Surrogate-model predictions

According to ML-predicted HSE, a Na(Hf)-Ca(Hf) pair in HZO (HfZrO4) in Pc (ordered alloy) has an E_bind (Ca(Hf)^2- + Na(Hf)^0 → (Ca(Hf)-Na(Hf))^2-, isolated defects minus complex) of 0.72 eV. According to surrogate HSE, a W(Hf)-P(Hf) pair in ferroelectric orthorhombic hafnia (remark: shallow levels aren't counted) has a charge-state transition level (+/-) under the CBM of 1.89 eV.